Surrogate-model predictions

| compound | functional | remark | result |
|---|---|---|---|
| cubic LaB6(111)/hexagonal CuS(0001) | ML-estimated r2SCAN+rVV10 | - | ideal work of separation (W_sep) 1.32 J/m2 |
| pyrochlore Bi2Ru2O7(111)/hexagonal Cr2AlC(0001) | ML-estimated r2SCAN+rVV10 | - | ideal work of separation (W_sep) 3.78 J/m2 |
| Nb(110)/YOF(0001) interface | ML-estimated r2SCAN+rVV10 | this method failed a lab check: a work of adhesion's change between two substrates | separation work 0.65 J/m2 |
| cubic Ba3SnO(111)/trigonal Er2O2Se(0001) | ML-estimated r2SCAN+rVV10 | this method failed a lab check: work of separation | ideal work of separation (W_sep) 1.29 J/m2 |
| tetragonal Sn(100)/tetragonal TaP(101) | ML-estimated r2SCAN+rVV10 | - | ideal work of separation (W_sep) 2 J/m2 |
| fcc Cu(110)/L12 ScRh3(100) | ML-estimated r2SCAN+rVV10 | - | ideal work of separation (W_sep) 3.66 J/m2 |
| RuAl(110)/LaOCl(001) interface | ML-estimated r2SCAN+rVV10 | this method failed a lab check: a work of adhesion's change between two substrates | separation work 0.59 J/m2 |
| Cmcm CaTi2O4(010) on Fm-3m ScN(100) | ML-estimated r2SCAN+rVV10 | this method failed a lab check: work of separation | ideal work of separation (W_sep) 1.99 J/m2 |
| orthorhombic Zn2SnO4(001) [spinel (100)]/tetragonal Sr2ZnN2(001) | ML-estimated r2SCAN+rVV10 | - | ideal work of separation (W_sep) 1.78 J/m2 |
| rhombohedral GaF3(01-12)/tetragonal MnO2(100) | ML-estimated r2SCAN+rVV10 | - | ideal work of separation (W_sep) 1.15 J/m2 |
| rhombohedral PdCoO2(01-15)/rhombohedral AlF3(10-14) | ML-estimated r2SCAN+rVV10 | this method failed a lab check: work of separation | ideal work of separation (W_sep) 0.84 J/m2 |
| tetragonal Hf3Si2(110)/hexagonal Pd2Si(11-21) | ML-estimated r2SCAN+rVV10 | - | ideal work of separation (W_sep) 3.93 J/m2 |
| hexagonal Zr5Al3C(10-10)/tetragonal SrTiN2(001) | ML-estimated r2SCAN+rVV10 | this method failed a lab check: work of separation | ideal work of separation (W_sep) 1.36 J/m2 |
| orthorhombic Na2S5(110)/orthorhombic LaInO3(100) | ML-estimated r2SCAN+rVV10 | - | ideal work of separation (W_sep) 0.73 J/m2 |
| cubic LaAlO3(110)/monoclinic HfSe3(001) | ML-estimated r2SCAN+rVV10 | - | ideal work of separation (W_sep) 0.45 J/m2 |
| hexagonal CaAgP(0001)/hexagonal InN(0001)B | ML-estimated r2SCAN+rVV10 | - | ideal work of separation (W_sep) 1.79 J/m2 |
| spinel MgSc2S4(100)/CdSb-type ZnAs(100) | ML-estimated r2SCAN+rVV10 | - | ideal work of separation (W_sep) 1.14 J/m2 |
| fcc Pd(110)/fluorite-type NiSi2(111) | ML-estimated r2SCAN+rVV10 | - | ideal work of separation (W_sep) 4.17 J/m2 |
| tetragonal V3B2(100)/orthorhombic KAuO2(010) | ML-estimated r2SCAN+rVV10 | this method failed a lab check: work of separation | ideal work of separation (W_sep) 2.35 J/m2 |
| P-6m2 ZrTe(11-20) on Pm-3m TmAu(111) | ML-estimated r2SCAN+rVV10 | - | ideal work of separation (W_sep) 1.84 J/m2 |
| Ta(110)/AlN(10−10) interface | ML-estimated r2SCAN+rVV10 | this method failed its lab check | separation work 3.19 J/m2 |
| F-43m ZnSe(110) on R-3m Bi2Te3(0001) | ML-estimated r2SCAN+rVV10 | - | ideal work of separation (W_sep) 0.24 J/m2 |
| β-Ta2N(11-2-1)/L12 VIr3(111) | ML-estimated r2SCAN+rVV10 | - | ideal work of separation (W_sep) 4.94 J/m2 |
| hexagonal LaGa2(0001)/cubic YB6(111) | ML-estimated r2SCAN+rVV10 | - | ideal work of separation (W_sep) 1.82 J/m2 |